Q: What does ML-r²SCAN+rVV10 give for Zr3I3NCl4 (space group R-3m)?
A: The electron effective mass m* is 2.54 m_0.

Task: estimate the ML-r²SCAN+rVV10 result for Ba5SiO4Br6 (space group C2/c).
Answer: electron effective mass m* 0.47 m_0

Q: What does ML-r²SCAN+rVV10 give for Na2AlTlCd2Ag2Te6 (space group P-1)?
A: The electron effective mass m* is 0.44 m_0.

Q: What does ML-r²SCAN+rVV10 give for Fr2PoI4Cl2 (space group P21)?
A: The electron effective mass m* is 0.65 m_0.

Q: What does ML-r2SCAN give for KRbCdCl4 (space group I4mm)?
A: The electron effective mass m* is 0.50 m_0.

Task: estimate the ML-r²SCAN+rVV10 result for RbU6TaCl16O10 (space group C2).
Answer: electron effective mass m* 24.0 m_0

Q: What does ML-r²SCAN+U+rVV10 give for LiGaFe3Ag3O8 (space group Fmm2)?
A: The electron effective mass m* is 1.09 m_0.

Q: What does ML-r2SCAN give for SrC4O4 (space group R-3c)?
A: The electron effective mass m* is 4.1 m_0.

Q: What does ML-r2SCAN give for LaMnPO (space group P4/nmm)?
A: The electron effective mass m* is 3.2 m_0.

Q: What does ML-r²SCAN+rVV10 give for Te22H29GeO4 (space group P1)?
A: The electron effective mass m* is 1.55 m_0.

Q: What does ML-r2SCAN give for Ag3Sc2(AsO4)3 (space group C2/c)?
A: The electron effective mass m* is 0.44 m_0.

Q: What does ML-r²SCAN+rVV10 give for C11H12N2O2 (space group P-1)?
A: The electron effective mass m* is 5.8 m_0.

Q: What does ML-r2SCAN give for KHf2N3 (space group Cmcm)?
A: The electron effective mass m* is 0.40 m_0.

Task: estimate the ML-r²SCAN+rVV10 result for CdCN3H6I3 (space group Cc).
Answer: electron effective mass m* 0.47 m_0

Task: estimate the ML-r²SCAN+U result for Sn3MnF9 (space group P-1).
Answer: electron effective mass m* 2.76 m_0

Q: What does ML-r²SCAN+rVV10 give for C22H32N4O4 (space group P-1)?
A: The electron effective mass m* is 6.3 m_0.

Task: estimate the ML-r²SCAN+rVV10 result for Ba3Ac35BiAs28N8 (space group I4).
Answer: electron effective mass m* 0.32 m_0

Task: estimate the ML-r²SCAN+rVV10 result for K10CdPd2Br8Cl8 (space group P4/mmm).
Answer: electron effective mass m* 1.53 m_0

Q: What does ML-r2SCAN give for Hf2AlZn3BiO10 (space group R-3)?
A: The electron effective mass m* is 0.98 m_0.

Q: What does ML-r²SCAN+rVV10 give for C15H12AtFe2N3O3 (space group P-1)?
A: The electron effective mass m* is 11.2 m_0.

Task: estimate the ML-r²SCAN+rVV10 result for Ge3TeSe2 (space group Pnma).
Answer: electron effective mass m* 0.29 m_0

Q: What does ML-r²SCAN+rVV10 give for Pb5H8CuO5 (space group P21/c)?
A: The electron effective mass m* is 1.88 m_0.

Q: What does ML-r2SCAN give for BaHfTiPbO6 (space group C2/c)?
A: The electron effective mass m* is 1.03 m_0.

Task: estimate the ML-r²SCAN+U result for Ca4W3O12 (space group Pnma).
Answer: electron effective mass m* 3.2 m_0

Q: What does ML-r²SCAN+rVV10 give for Cs6La3Ce3YInS14 (space group P23)?
A: The electron effective mass m* is 3.1 m_0.

Task: estimate the ML-r²SCAN+rVV10 result for YSiSe3 (space group R-3).
Answer: electron effective mass m* 0.65 m_0

Task: estimate the ML-r2SCAN result for In3Ag2AsS8 (space group I-4).
Answer: electron effective mass m* 0.37 m_0

Q: What does ML-r²SCAN+U give for LiB2O4 (space group Imma)?
A: The electron effective mass m* is 6.5 m_0.

Q: What does ML-r2SCAN give for HgAl2SiO6 (space group C2)?
A: The electron effective mass m* is 0.48 m_0.

Q: What does ML-r²SCAN+rVV10 give for K2FeCrSe4 (space group Fddd)?
A: The electron effective mass m* is 2.74 m_0.

Q: What does ML-HSE06 with spin-orbit coupling where it matters, over all directions give for Sc2Zn3Sn3Au6SO12 (space group C2/m)?
A: The electron effective mass m* is 0.40 m_0.

Q: What does ML-r²SCAN+rVV10 give for Na3Ca2PaS6 (space group C2/m)?
A: The electron effective mass m* is 20.3 m_0.